# ML estimates (not simulated directly)

Formula & Functional & Work per unit area to rigidly separate the interface [J/m²] \\
\hline
monolayer MoS2 on graphite & ML-r2SCAN+rVV10 & 0.34 \\